Estimates, from a fitted model

# ML-estimated room-temperature thermal conductivity [W/(cm K)]; ML-estimated Debye temperature θ_D [K]; ML-estimated formation enthalpy [eV/at.]; ML-estimated volume per atom [Å³]
tetragonal Ta2S5 (#141), 0.0322, 237, -0.98, 21
triclinic AlHS6Si2 (#2), 0.0214, 276, -0.87, 22
Rb2Si2Te5, 0.0075, 124, -0.61, 37
VSe0.7Te1.3, 0.0358, 174, -0.52, 23
ZnSnP1.75As0.25, 0.0375, 344, -0.30, 23
AlGeTe3, 0.0105, 185, -0.34, 30
Ir2Ca3O7, 0.0476, 388, -2.15, 12.2
NaCl0.96Br0.04, 0.0435, 307, -2.12, 23